Estimates from a network trained on simulations for materials that may not exist (not first-principles results)

When Cs₃Li₃LaCr₃F₁₅ (space group P4/mmm, No. 123) is calculated with ML-r2SCAN+U+rVV10, the m_e* is 9.7 m₀.
When Cs₂NaLuPoF₁₀ (space group Pbam, No. 55) is calculated with ML-r2SCAN meta-GGA, the m_e* is 3.3 m₀.
When Sr₂SnGe₃(PO₄)₆ (space group P-1, No. 2) is calculated with ML-r2SCAN meta-GGA, the m_e* is 0.92 m₀.
We ran ML-r2SCAN, without spin-orbit coupling, over all directions on KCaWReO₈ (space group I-4, No. 82) and found that its m_e* is 3.5 m₀.
We ran ML-r2SCAN+rVV10 on CaGeI₄ (space group C2/m, No. 12) and found that its m_e* is 0.46 m₀.
When CsGeAuN₂ (space group Cc, No. 9) is calculated with ML-r2SCAN meta-GGA, the m_e* is 0.50 m₀.
When MgTeO₃ (space group Pnma, No. 62) is calculated with ML-r2SCAN+U, the m_e* is 1.19 m₀.
When Li₃Cr₂NpS₆ (space group C2/m, No. 12) is calculated with ML-r2SCAN meta-GGA, the m_e* is 1.45 m₀.
When YAsO3 (space group R3m) is calculated with ML-r2SCAN+U, the m_e* is 0.91 m₀.
We ran ML-r2SCAN+rVV10 on Rb₂AlCeS₄ (space group P-6, No. 174) and found that its m_e* is 16.7 m₀.
We ran ML-r2SCAN meta-GGA on Zn2PF (space group I-42d) and found that its m_e* is 0.237 m₀.
We ran ML-r2SCAN meta-GGA on CsKV₂B₄O₁₂ (space group P-1, No. 2) and found that its m_e* is 9.7 m₀.
We ran ML-r2SCAN+rVV10 on Cr2SeOBr2 (space group Pmm2) and found that its m_e* is 0.71 m₀.
When GaGe₂Br₅Cl₂ (space group C2/m, No. 12) is calculated with ML-r2SCAN+rVV10, the m_e* is 0.58 m₀.
When SrCa₂Po₃O₉ (space group R-3, No. 148) is calculated with ML-r2SCAN meta-GGA, the m_e* is 1.29 m₀.
When TlNpH2Br8 (space group P-1) is calculated with ML-r2SCAN+rVV10, the m_e* is 12.7 m₀.
When Cd₂H₆Cs₃O₈P (space group P-1, No. 2) is calculated with ML-r2SCAN+rVV10, the m_e* is 0.48 m₀.
We ran ML-r2SCAN+rVV10 on C6H8Br2N4 (space group C2/c) and found that its m_e* is 4.2 m₀.
We ran ML-r2SCAN+rVV10 on WMo₂S₆ (space group P3m1, No. 156) and found that its m_e* is 0.74 m₀.
When BaYAuO₄ (space group Pnma, No. 62) is calculated with ML-r2SCAN+U, the m_e* is 1.52 m₀.
We ran ML-r2SCAN+rVV10 on C₉H₇InO₁₀ (space group Ima2, No. 46) and found that its m_e* is 6.2 m₀.
When Rb₃Bi(VS₄)₂ (space group P-3m1, No. 164) is calculated with ML-r2SCAN meta-GGA, the m_e* is 2.14 m₀.
When Li₄LaPu₃S₈ (space group R-3m, No. 166) is calculated with ML-r2SCAN meta-GGA, the m_e* is 14.5 m₀.
When CuCrP2Se6 (space group P21/c) is calculated with ML-r2SCAN+rVV10, the m_e* is 2.52 m₀.
We ran ML-r2SCAN+rVV10 on NbTeI2Br (space group P1) and found that its m_e* is 1.84 m₀.
When Na₃In₃SnS₈ (space group R-3m, No. 166) is calculated with ML-r2SCAN meta-GGA, the m_e* is 0.48 m₀.
When NaAsF₆ (space group R-3, No. 148) is calculated with ML-r2SCAN meta-GGA, the m_e* is 0.91 m₀.
When BaCaIn4Se8 (space group P1) is calculated with ML-r2SCAN+rVV10, the m_e* is 0.31 m₀.
When Ca₂N₂I (space group C2/c, No. 15) is calculated with ML-r2SCAN meta-GGA, the m_e* is 1.28 m₀.
We ran ML-HSE06 with spin-orbit coupling where it matters, over all directions on BaAc2O4 (space group P4/n) and found that its m_e* is 0.50 m₀.
When RbK(H6TeO6)(SO4) (space group P21/c) is calculated with ML-r2SCAN meta-GGA, the m_e* is 0.85 m₀.
We ran ML-r2SCAN+U+rVV10 on Ni₂Si(BO₃)₂ (space group Cccm, No. 66) and found that its m_e* is 11.6 m₀.